# Machine-learning estimates for possibly hypothetical materials (not simulated directly)

AuZr deposited on a-Al2O3 by ML-r2SCAN (remark: a learned potential made the glass; this method failed a lab check) => effective gate work function φm,eff 3.84 eV
Ru3Re deposited on a-SiO2 by ML-r2SCAN (remark: a learned potential made the glass; this method failed a lab check) => effective gate work function φm,eff 4.32 eV
crystalline BaWN2 deposited on a-HfO2 by ML-r2SCAN (remark: a learned potential made the glass; this method failed a lab check) => effective gate work function φm,eff 3.47 eV
Mo3La on amorphous Al2O3 by ML-r2SCAN (remark: a learned potential made the glass; this method failed a lab check) => effective gate work function φm,eff 3.44 eV